formula, space group, functional, longitudinal sound speed [km/s]
Au₂O(TeO₃)₂, Pba2, ML-r2SCAN+rVV10, 3.02
Ca₂Zn₂Al, C2/c, ML-r²SCAN, 4.92
Dy₆Co₂Zn, Immm, ML-r²SCAN, 3.18
Ce₂ScGaO, Cmmm, ML-r²SCAN, 4.50
La₃Co₄Sn₂, C2/m, ML-r²SCAN, 3.80
ScGe2Zn, P4/mmm, ML-r²SCAN, 4.50
AgZnGa₂, Cmc2₁, ML-r²SCAN, 3.78
LiFeNa₄, I4/mcm, ML-r²SCAN, 3.67
Zn₂Fe₂Ni₂Au, P4/mmm, ML-r²SCAN, 4.60
Mg₃Bi₂O, Cmcm, ML-r²SCAN, 3.55
Sr₈Ag₂N, C2/m, ML-r2SCAN+rVV10, 2.88
Zn₂Bi₂O₅, Pbam, ML-r2SCAN+U, 3.59